Rough figures, taken from calculations and perturbed at random.

The value we adopt for the approximate HSE06 hybrid DFT max. ETS over solute jumps of Sc migration by the vacancy mechanism in InP (F-43m, zinc-blende, on In's site, paired with a vacancy of In, charge -3) is about 1.05 eV.
For the max. ETS over solute jumps for vacancy-assisted diffusion of substitutional Cl on O sites in zircon-type ZrSiO₄ (3+ charge state), the approximate r2SCAN meta-GGA value is about 3.17 eV.
As for S migration by the vacancy mechanism in InGaAs2 (P-4m2, ordered zinc-blende, on As's site, paired with a vacancy of As, charge +2) (remark: The search reached its limit of time before it had tried every likely hop, so a lower path is likelier than usual; The guest and the vacancy have formal charges of one sign, so they may repel, and be kept together only by the definition), the max. ETS over solute jumps with approximate r2SCAN meta-GGA comes out at 2.53 eV.
The max. ETS over solute jumps that approximate HSE06 hybrid DFT assigns to vacancy-assisted diffusion of substitutional Se on S sites in zinc-blende ZnS (2+ charge state) is 1.19 eV.
Based on approximate r2SCAN meta-GGA, the max. ETS over solute jumps for vacancy-assisted diffusion of substitutional Na on Mg sites in rock-salt MgO (3- charge state) (remark: The guest and the vacancy have formal charges of one sign, so they may repel, and be kept together only by the definition) is estimated at 1.87 eV.
Within the approximate r2SCAN meta-GGA approximation, the max. ETS over solute jumps for Ga migration by the vacancy mechanism in Si (Fd-3m, diamond-cubic, on Si's site, paired with a vacancy of Si, charge 0, unpaired electrons: 1) takes the value 0.6 eV.
The approximate r2SCAN meta-GGA max. ETS over solute jumps for Mg migration by the vacancy mechanism in Cu (Fm-3m, fcc, on Cu's site, paired with a vacancy of Cu) is about 0.0 eV.
This section concerns vacancy-assisted diffusion of substitutional Ta on Au sites in fcc Au, whose max. ETS over solute jumps in approximate r2SCAN meta-GGA is about 2.1 eV.
The approximate r2SCAN meta-GGA prediction for the max. ETS over solute jumps of vacancy-assisted diffusion of substitutional Si on Cd sites in zinc-blende CdTe (neutral charge state) is about 1.9 eV.
The value we adopt for the approximate HSE06 hybrid DFT max. ETS over solute jumps of vacancy-assisted diffusion of substitutional C on O sites in bixbyite In₂O₃ (neutral charge state) (remark: r2SCAN's barrier changed by -0.36 eV from the smaller supercell to the larger, so it may not be converged in the cell's size) is 1.45 eV.
The entry for vacancy-assisted diffusion of substitutional N on O sites in hexagonal La₂O₃ (1+ charge state) records the approximate r2SCAN meta-GGA max. ETS over solute jumps as 0.2 eV.
Turning to vacancy-assisted diffusion of substitutional Cl on O sites in rutile TiO₂ (3+ charge state), the approximate HSE06 hybrid DFT max. ETS over solute jumps amounts to about 0.65 eV.
For vacancy-assisted diffusion of substitutional Ga on Sn sites in rutile SnO₂ (5- charge state) (remark: r2SCAN's barrier changed by -0.32 eV from the smaller supercell to the larger, so it may not be converged in the cell's size; The guest and the vacancy have formal charges of one sign, so they may repel, and be kept together only by the definition), the approximate r2SCAN meta-GGA max. ETS over solute jumps is 1.8 eV.
If you need the max. ETS over solute jumps for vacancy-assisted diffusion of substitutional Na on Mg sites in rock-salt MgO (3- charge state) (remark: The guest and the vacancy have formal charges of one sign, so they may repel, and be kept together only by the definition), approximate r2SCAN meta-GGA gives about 2.2 eV.
At the approximate HSE06 hybrid DFT level, the max. ETS over solute jumps for vacancy-assisted diffusion of substitutional Se on As sites in zinc-blende GaAs (2+ charge state) (remark: The guest and the vacancy have formal charges of one sign, so they may repel, and be kept together only by the definition) is about 2.05 eV.
[approximate HSE06 hybrid DFT] The max. ETS over solute jumps for vacancy-assisted diffusion of substitutional Sc on Zn sites in zinc-blende ZnSe (1- charge state) is about 0.64 eV.
Checked the approximate r2SCAN meta-GGA max. ETS over solute jumps for vacancy-assisted diffusion of substitutional B on Si sites in diamond-cubic Si (1- charge state, unpaired electrons: 2) and got about 2.52 eV.
